Output of a DFT surrogate for real and hypothetical materials (not calculations):

ML-r2SCAN+rVV10 run on BL AgC2S2O6F6 (remark: this method failed a lab check) finished: work of separation = 0.157 J m-2
ML-r2SCAN+rVV10 run on BL ZrNbSe4 (remark: this method failed a lab check) finished: work of separation = 0.339 J m-2
ML-r2SCAN+rVV10 run on BL CdPSe3 (remark: this method failed a lab check) finished: work of separation = 0.249 J m-2
ML-r2SCAN+rVV10 run on bilayer Hf3Te2 (remark: this method failed a lab check) finished: work of separation = 0.459 J m-2
ML-r2SCAN+rVV10 run on BL MgGa2Te4 (remark: this method failed a lab check) finished: work of separation = 0.243 J m-2
ML-r2SCAN+rVV10 run on bilayer Te (remark: this method failed a lab check) finished: work of separation = 0.352 J m-2
ML-r2SCAN+rVV10 run on BL TiGeTe (remark: this method failed a lab check) finished: work of separation = 0.462 J m-2
ML-r2SCAN+rVV10 run on BL Pt5AlI2 (remark: this method failed a lab check) finished: work of separation = 0.397 J m-2
ML-r2SCAN+rVV10 run on BL Nb4Fe2PdSe12 (remark: this method failed a lab check) finished: work of separation = 0.347 J m-2
ML-r2SCAN+rVV10 run on BL BaBi2O4 (remark: this method failed a lab check) finished: work of separation = 0.349 J m-2
ML-r2SCAN+rVV10 run on BL LaNi2Se3 (remark: this method failed a lab check) finished: work of separation = 0.406 J m-2
ML-r2SCAN+rVV10 run on BL ZrCl2 (remark: this method failed a lab check) finished: work of separation = 0.251 J m-2
ML-r2SCAN+rVV10 run on BL LuOCl (remark: this method failed a lab check) finished: work of separation = 0.295 J m-2
ML-r2SCAN+rVV10 run on BL Ni3S4 (remark: this method failed a lab check) finished: work of separation = 0.483 J m-2
ML-r2SCAN+rVV10 run on BL NbRhV4 (remark: this method failed a lab check) finished: work of separation = 0.409 J m-2
ML-r2SCAN+rVV10 run on BL SbS2 (remark: this method failed a lab check) finished: work of separation = 0.318 J m-2
ML-r2SCAN+rVV10 run on BL TaRuSe4 (remark: this method failed a lab check) finished: work of separation = 0.360 J m-2
ML-r2SCAN+rVV10 run on bilayer 3R-TiSe2 (remark: this method failed a lab check) finished: work of separation = 0.329 J m-2
ML-r2SCAN+rVV10 run on BL Fe2Al2S5 (remark: this method failed a lab check) finished: work of separation = 0.270 J m-2
ML-r2SCAN+rVV10 run on bilayer GaSiS (remark: this method failed a lab check) finished: work of separation = 0.248 J m-2
ML-r2SCAN+rVV10 run on BL NbCoTe3 (remark: this method failed a lab check) finished: work of separation = 0.344 J m-2
ML-r2SCAN+rVV10 run on BL LiSbO2 (remark: this method failed a lab check) finished: work of separation = 0.275 J m-2
ML-r2SCAN+rVV10 run on BL SnI4O12 (remark: this method failed a lab check) finished: work of separation = 0.732 J m-2
ML-r2SCAN+rVV10 run on BL CuC2NH2Br (remark: this method failed a lab check) finished: work of separation = 0.269 J m-2